# Approximate values from a learned model for real and hypothetical materials (not calculations)

When (Ta2O5)0.52(Al2O3)0.31(In2O3)0.11(Ga2O3)0.06 glass is calculated with ML-r2SCAN meta-GGA (remark: a learned potential made the glass), the static dielectric constant ε0 is 13.9.
We ran ML-r2SCAN meta-GGA on (GeO2)0.606(SiO2)0.33(Nb2O5)0.064 glass (remark: a learned potential made the glass) and found that its static dielectric constant ε0 is 5.68.
When Nb11Co11B56H22 glass (at.%, ρ = 2.295 g/cm³) is calculated with ML-r2SCAN meta-GGA (remark: a learned potential made the glass), the static dielectric constant ε0 is 15.8.
When (Li2O)0.81(La2O3)0.19 glass is calculated with ML-r2SCAN meta-GGA (remark: a learned potential made the glass), the static dielectric constant ε0 is 13.3.
We ran ML-r2SCAN meta-GGA on Ge12Te11Se59S18 glass (at.%) (remark: a learned potential made the glass) and found that its static dielectric constant ε0 is 9.5.
When amorphous Au63La22Te15 oxide is calculated with ML-r2SCAN meta-GGA (remark: a learned potential made the glass), the static dielectric constant ε0 is 16.3.
We ran ML-r2SCAN meta-GGA on W28Si7P6Se59 glass (at.%) (remark: a learned potential made the glass) and found that its static dielectric constant ε0 is 11.6.
When Al0.42Si0.38Zr0.2O1.029N0.507 glass is calculated with ML-r2SCAN meta-GGA (remark: a learned potential made the glass), the static dielectric constant ε0 is 10.7.
When (Al2O3)0.463(TiO2)0.358(HfO2)0.149(Ta2O5)0.03 glass is calculated with ML-r2SCAN meta-GGA (remark: a learned potential made the glass), the static dielectric constant ε0 is 13.9.
We ran ML-r2SCAN meta-GGA on (ZnO)0.46(SiO2)0.33(SnO2)0.21 glass (remark: a learned potential made the glass) and found that its static dielectric constant ε0 is 9.9.
When amorphous Cu55La42Lu3 oxide is calculated with ML-r2SCAN meta-GGA (remark: a learned potential made the glass), the static dielectric constant ε0 is 19.2.
When amorphous Si86Y14 oxynitride with 78% N is calculated with ML-r2SCAN meta-GGA (remark: a learned potential made the glass), the static dielectric constant ε0 is 9.8.
We ran ML-r2SCAN meta-GGA on amorphous P90Al10 oxide (remark: a learned potential made the glass) and found that its static dielectric constant ε0 is 4.84.
We ran ML-r2SCAN meta-GGA on (HfO2)0.658(Al2O3)0.242(Ta2O5)0.101 glass (remark: a learned potential made the glass) and found that its static dielectric constant ε0 is 15.5.
When amorphous Si79Ga11La10 oxynitride with 60% N is calculated with ML-r2SCAN meta-GGA (remark: a learned potential made the glass), the static dielectric constant ε0 is 9.7.
We ran ML-r2SCAN meta-GGA on amorphous Co82Si18 oxide (remark: a learned potential made the glass) and found that its static dielectric constant ε0 is 11.1.